Machine-learning estimates, not calculations

surrogate r2SCAN+rVV10 predicts that a B2 HoHg(100)/rhombohedral Ga$_2$O$_3$(0001) junction (remark: this method failed a lab check: work of separation) has an interfacial work of separation of 3.2 J/m^2.